Estimates, from a fitted model

Columns: ML-estimated thermal conductivity [W/(m K)]; ML-estimated incompressibility [GPa]
germanium monoxide (GeO) is 6.4 40
SmPS is 2.64 90
ZnSnP0.59As1.41 is 2.86 64
Ba3Si2S7 (P42/mnm) is 1.08 36
SrMg(SiO3)2 is 4.24 100
Ba2NiTe4Cl2O10 is 1.15 39
TiCo2Si0.1Sn0.9 is 19.3 170
Cu0.55Ag0.4In0.9Bi0.1Te2 is 1.20 38
Cu2Te2S5Br2 is 1.05 23
GaPdRh4 is 28.6 220
La4Co4P is 1.58 58
NbFeP2 is 14.2 180
LiFeS2 is 7.7 45
Ca2HoNbO6 is 2.23 150
S0.82Ti0.18CoSb is 3.59 110
Cd0.05Zn0.95Te is 6.4 50
MgGe2O5 is 7.3 170
K3Ce3Tl4GeSe10 is 0.54 27
YSiCl is 11.3 39
Cd(HS)2 is 2.95 19
Pb4ErBi3O10 is 0.95 45
RbPb2Cl5 is 0.472 19
Tb2Se3 is 1.36 75
V0.85Ta0.15S2 is 3.91 50